# Surrogate-model predictions for materials that may not exist (not first-principles results)

At the ML-r2SCAN+rVV10 level, amorphous W14.8Hf13.6O71.6 (remark: a learned potential made the glass) shows a per-atom formation energy of -2.83 eV atom⁻¹.

According to ML-r2SCAN+rVV10, amorphous Sb33Ge67 (remark: a learned potential made the glass) has a per-atom formation energy of 0.19 eV atom⁻¹.

According to ML-r2SCAN+rVV10, amorphous molybdenum-aluminum-silicon-oxygen (64 at.% Mo, 11 at.% Al, 16 at.% Si and 9 at.% O, mass density 2.592 g cm⁻³) (remark: a learned potential made the glass) has a per-atom formation energy of -0.07 eV atom⁻¹.

At the ML-r2SCAN+rVV10 level, amorphous Nb58H42 at 1.683 g/cm³ (remark: a learned potential made the glass) shows a per-atom formation energy of -0.10 eV atom⁻¹.

At the ML-r2SCAN+rVV10 level, amorphous Zn34Si28In26Ga12 oxide (remark: a learned potential made the glass) shows a per-atom formation energy of -2.14 eV atom⁻¹.

According to ML-r2SCAN+rVV10, amorphous C88B5N7 at 2.846 g/cm³ (remark: a learned potential made the glass) has a per-atom formation energy of 0.50 eV atom⁻¹.

At the ML-r2SCAN+rVV10 level, amorphous Ca18.1Si18.1B5.9O47.5N10.4 (remark: a learned potential made the glass) shows a per-atom formation energy of -2.77 eV atom⁻¹.

According to ML-DFT (r2SCAN), cobalt-tungsten-niobium-boron glass (35 at.% Co, 16 at.% W, 10 at.% Nb and 39 at.% B) (remark: a learned potential made the glass) has a per-atom formation energy of -0.10 eV atom⁻¹.

According to ML-r2SCAN+rVV10, amorphous Si16.6Ca14Nb6.3O63 (remark: a learned potential made the glass) has a per-atom formation energy of -3.13 eV atom⁻¹.

At the ML-r2SCAN+rVV10 level, amorphous Al17.3Hf14.6Ba6.5O61.6 (remark: a learned potential made the glass) shows a per-atom formation energy of -3.46 eV atom⁻¹.

According to ML-r2SCAN+rVV10, amorphous Hf24.1Zr7.2Mg3.1O65.6 (remark: a learned potential made the glass) has a per-atom formation energy of -3.67 eV atom⁻¹.

According to ML-r2SCAN+rVV10, amorphous Si20.9Zr15.2O47.3N16.6 (remark: a learned potential made the glass) has a per-atom formation energy of -2.68 eV atom⁻¹.

According to ML-r2SCAN+rVV10, amorphous silver-antimony-sulfur (8 at.% Ag, 30 at.% Sb and 62 at.% S) (remark: a learned potential made the glass) has a per-atom formation energy of -0.14 eV atom⁻¹.

According to ML-r2SCAN+rVV10, amorphous Zn36.5Li10.3La4.6O48.6 (remark: a learned potential made the glass) has a per-atom formation energy of -1.87 eV atom⁻¹.

At the ML-DFT (r2SCAN) level, amorphous Nb28B29Y15W28 (remark: a learned potential made the glass) shows a per-atom formation energy of 0.01 eV atom⁻¹.

According to ML-r2SCAN+rVV10, amorphous Si21.6Ca17.6O60.8 (remark: a learned potential made the glass) has a per-atom formation energy of -3.20 eV atom⁻¹.

According to ML-DFT (r2SCAN), Cr2NiB glass (remark: a learned potential made the glass) has a per-atom formation energy of 0.10 eV atom⁻¹.

At the ML-r2SCAN+rVV10 level, amorphous Zn39.3In5.7Sn2.4O52.6 (remark: a learned potential made the glass) shows a per-atom formation energy of -1.58 eV atom⁻¹.

At the ML-r2SCAN+rVV10 level, amorphous Pb26.1Ba20.2Bi3O50.7 (remark: a learned potential made the glass) shows a per-atom formation energy of -1.82 eV atom⁻¹.

At the ML-r2SCAN+rVV10 level, amorphous Si21.7Ga6.6Al6.2Y4.3O46N15.3 (remark: a learned potential made the glass) shows a per-atom formation energy of -2.45 eV atom⁻¹.

According to ML-r2SCAN+rVV10, amorphous Zr16.8Te12B5.5O65.8 (remark: a learned potential made the glass) has a per-atom formation energy of -2.56 eV atom⁻¹.

According to ML-r2SCAN+rVV10, amorphous Al63Fe23P14 oxide (remark: a learned potential made the glass) has a per-atom formation energy of -2.88 eV atom⁻¹.

At the ML-DFT (r2SCAN) level, aluminum-magnesium-boron glass (84 at.% Al, 6 at.% Mg and 10 at.% B) (remark: a learned potential made the glass) shows a per-atom formation energy of 0.07 eV atom⁻¹.

According to ML-r2SCAN+rVV10, amorphous Si42As29Se29 (remark: a learned potential made the glass) has a per-atom formation energy of -0.10 eV atom⁻¹.